* tetragonal Y2AgO4 (yttrium silver oxide) (I4/mmm, #139): ML-r²SCAN bulk modulus 144 GPa